Estimated by a model fitted to DFT

formula, space group, case, method, remark, result
cubic boron arsenide, F-43m, O(As)-Nb(B) pair, ML-HSE06 hybrid DFT, -, binding energy (positive if they attract) (Nb_B(0) + O_As(-1) → Nb_B–O_As(-1)) 1.99 eV
wurtzite AlN, P63mc, S on N's site next to Sn on Al's site, ML-HSE06 hybrid DFT, shallow levels aren't counted, transition level above valence band (+2/0) 3.56 eV
rutile GeO2, P42/mnm, Be on Ge's site next to Sn on Ge's site, ML-HSE06 hybrid DFT, shallow levels aren't counted, transition level above valence band (-1/-2) 1.38 eV
c-indium oxide, -, Zn(In)-P(O) pair, surrogate HSE06 hybrid DFT, -, binding energy (positive if they attract) (P_O(+1) + Zn_In(-1) → P_O–Zn_In(0)) 1.34 eV